Estimated by a model fitted to DFT

Q: What does ML-predicted HSE06 give for a C atom occupying a Te lattice site neighboring a Si atom occupying a Zn lattice site in cubic ZnTe?
A: The binding energy for (C(Te)-Si(Zn))⁰ from C(Te)⁻² + Si(Zn)⁺² (energy released on pairing) is 1.77 eV.

Task: estimate the ML-HSE06 result for a Hf atom occupying a La lattice site neighboring a Hf atom occupying a La lattice site in A-La₂O₃.
Answer: binding energy for (Hf(La)-Hf(La))⁰ from Hf(La)⁻¹ + Hf(La)⁺¹ (energy released on pairing) 0.5 eV

Q: What does ML-estimated HSE06 give for Cd on Ge's site next to a vacancy of Si in zinc-blende SiGe (space group F-43m) (an ordered alloy)?
A: The binding energy for neutral pair from neutral constituents (energy released on pairing) is 1.79 eV.

Task: estimate the surrogate HSE06 result for a C atom occupying an O lattice site neighboring interstitial Na in rutile GeO₂ (space group #136).
Answer: binding energy for (C(O)-Naᵢ)⁺⁵ from C(O)⁺⁴ + Naᵢ⁺¹ (energy released on pairing) -0.91 eV

Q: What does surrogate HSE06 give for a P atom occupying an O lattice site neighboring an O interstitial in monoclinic Ga₂O₃?
A: The binding energy for neutral pair from neutral constituents (energy released on pairing) is 1.61 eV.

Task: estimate the ML-predicted HSE06 result for S on O's site next to interstitial C in α-quartz SiO2 (space group P3221).
Answer: binding energy for (S(O)-Cᵢ)⁻² from S(O)⁰ + Cᵢ⁻² (energy released on pairing) 0.99 eV

Task: estimate the ML-predicted HSE06 result for a Cd atom occupying a Zr lattice site neighboring a W atom occupying a Zr lattice site in monoclinic ZrO₂ (space group #14).
Answer: binding energy for (Cd(Zr)-W(Zr))⁻¹ from Cd(Zr)⁻² + W(Zr)⁺¹ (energy released on pairing) 0.65 eV

Q: What does estimated HSE06 give for a Br atom occupying an O lattice site neighboring a Li atom occupying a Zn lattice site in ZnGaInO₄ (space group #10) (ordered alloy structure)?
A: The binding energy for (Br(O)-Li(Zn))⁺¹ from Br(O)⁺¹ + Li(Zn)⁰ (energy released on pairing) is 0.95 eV.

Q: What does ML-predicted HSE06 give for a F atom occupying a P lattice site neighboring a Sn atom occupying a Ga lattice site in 3C-GaP?
A: The binding energy for (F(P)-Sn(Ga))⁻¹ from F(P)⁻² + Sn(Ga)⁺¹ (energy released on pairing) is 1.76 eV.

Q: What does estimated HSE06 give for B on Sn's site next to Ga on Sn's site in rutile SnO2 (space group P42/mnm)?
A: The binding energy for (B(Sn)-Ga(Sn))⁰ from B(Sn)⁰ + Ga(Sn)⁰ (energy released on pairing) is 1.02 eV.

Q: What does ML-HSE06 give for a Ca atom occupying an In lattice site neighboring a Ni atom occupying an In lattice site in bixbyite In₂O₃?
A: The binding energy for (Ca(In)-Ni(In))⁻² from Ca(In)⁻¹ + Ni(In)⁻¹ (energy released on pairing) is -0.28 eV.

Q: What does ML-HSE06 give for a N-site vacancy neighboring interstitial Cr in h-BN (space group #194)?
A: The binding energy for neutral pair from neutral constituents (energy released on pairing) is 4.11 eV.

Task: estimate the estimated HSE06 result for a La atom occupying a Sc lattice site neighboring a Re atom occupying a Sc lattice site in cubic Sc₂O₃.
Answer: binding energy for (La(Sc)-Re(Sc))⁻³ from La(Sc)⁰ + Re(Sc)⁻³ (energy released on pairing) 0.42 eV

Q: What does surrogate HSE06 give for P on Se's site next to P on Se's site in 2H-WSe2 (space group P63/mmc)?
A: The binding energy for neutral pair from neutral constituents (energy released on pairing) is 0.46 eV.

Task: estimate the ML-HSE06 result for an Au atom occupying a C lattice site neighboring a F atom occupying a C lattice site in 4H-SiC.
Answer: binding energy for (Au(C)-F(C))⁺² from Au(C)⁰ + F(C)⁺² (energy released on pairing) 2.12 eV

Q: What does ML-estimated HSE06 give for interstitial vanadium (V, which isn't a vacancy) next to interstitial vanadium (V, which isn't a vacancy) in monoclinic HfO2 (space group P21/c)?
A: The binding energy for Fermi energy at mid-gap (energy released on pairing) is -0.21 eV.

Task: estimate the surrogate HSE06 result for an Al atom occupying a Hf lattice site neighboring a P atom occupying a Si lattice site in HfSiO₄ (space group #141).
Answer: binding energy for (Al(Hf)-P(Si))⁻² from Al(Hf)⁻¹ + P(Si)⁻¹ (energy released on pairing) 0.16 eV

Task: estimate the ML-predicted HSE06 result for a S atom occupying a N lattice site neighboring a Ti atom occupying a Si lattice site in Si₂N₂O (space group #36).
Answer: binding energy for (S(N)-Ti(Si))⁰ from S(N)⁺¹ + Ti(Si)⁻¹ (energy released on pairing) 1.46 eV

Q: What does ML-HSE06 give for a F atom occupying an O lattice site neighboring a Zr atom occupying a Ti lattice site in rutile TiO₂?
A: The binding energy for (F(O)-Zr(Ti))⁺¹ from F(O)⁺¹ + Zr(Ti)⁰ (energy released on pairing) is -0.09 eV.

Q: What does estimated HSE06 give for a substitutional La atom neighboring interstitial O in diamond-cubic Ge (space group #227)?
A: The binding energy for (La(Ge)-Oᵢ)⁺¹ from La(Ge)⁺¹ + Oᵢ⁰ (energy released on pairing) is 0.91 eV.

Q: What does ML-HSE06 give for a Ga atom occupying a Si lattice site neighboring an In atom occupying a Si lattice site in beta-Si₃N₄ (space group #176)?
A: The binding energy for Fermi energy at the valence band edge (energy released on pairing) is 0.34 eV.

Q: What does ML-HSE06 give for a P atom occupying a N lattice site neighboring interstitial C in wurtzite GaN?
A: The binding energy for (P(N)-Cᵢ)⁺⁴ from P(N)⁺¹ + Cᵢ⁺² + h⁺ (energy released on pairing) is 1.08 eV.

Q: What does ML-estimated HSE06 give for a K atom occupying an Al lattice site neighboring a Nb atom occupying an Al lattice site in θ-Al₂O₃?
A: The binding energy for (K(Al)-Nb(Al))⁺¹ from K(Al)⁻¹ + Nb(Al)⁺² (energy released on pairing) is 1.43 eV.

Task: estimate the estimated HSE06 result for a Fe atom occupying an Al lattice site neighboring a Mn atom occupying an Al lattice site in wurtzite AlN (space group #186).
Answer: binding energy for (Fe(Al)-Mn(Al))⁺¹ from Fe(Al)⁰ + Mn(Al)⁺¹ (energy released on pairing) 0.22 eV

Q: What does estimated HSE06 give for an Al antisite on the As site neighboring a Ti atom occupying an Al lattice site in cubic AlAs?
A: The binding energy for (Al(As)-Ti(Al))⁺² from Al(As)⁺¹ + Ti(Al)⁺¹ (energy released on pairing) is 0.21 eV.

Q: What does ML-estimated HSE06 give for a Ta atom occupying a Ga lattice site neighboring interstitial Fe in ZB GaAs?
A: The binding energy for (Ta(Ga)-Feᵢ)⁺² from Ta(Ga)⁺¹ + Feᵢ⁺¹ (energy released on pairing) is 0.11 eV.

Q: What does ML-HSE06 give for a Ca atom occupying a W lattice site neighboring interstitial Cu in 2H-WS₂ (space group #194)?
A: The binding energy for (Ca(W)-Cuᵢ)⁻¹ from Ca(W)⁻² + Cuᵢ⁺¹ (energy released on pairing) is 1.27 eV.

Task: estimate the surrogate HSE06 result for a monovacancy neighboring interstitial Cl in diamond (C).
Answer: binding energy for (V(C)-Clᵢ)⁻² from V(C)⁻¹ + Clᵢ⁻¹ (energy released on pairing) 6.95 eV

Q: What does ML-estimated HSE06 give for a Se atom occupying an As lattice site neighboring a B-site vacancy in cubic BAs (space group #216)?
A: The binding energy for Fermi energy at mid-gap (energy released on pairing) is 1.92 eV.

Q: What does estimated HSE06 give for a C atom occupying a Zn lattice site neighboring a Sb atom occupying a Zn lattice site in wurtzite ZnO?
A: The binding energy for (C(Zn)-Sb(Zn))⁺¹ from C(Zn)⁰ + Sb(Zn)⁺¹ (energy released on pairing) is 1.27 eV.

Task: estimate the ML-HSE06 result for a Re atom occupying a Cd lattice site neighboring interstitial Cu in zinc-blende CdTe (space group #216).
Answer: binding energy for (Re(Cd)-Cuᵢ)⁰ from Re(Cd)⁰ + Cuᵢ⁺¹ + e⁻ (energy released on pairing) 0.28 eV

Q: What does ML-predicted HSE06 give for interstitial Be neighboring interstitial Mn in 2H-MoS₂ (space group #194)?
A: The binding energy for (Beᵢ-Mnᵢ)⁺² from Beᵢ⁺¹ + Mnᵢ⁺¹ (energy released on pairing) is 0.35 eV.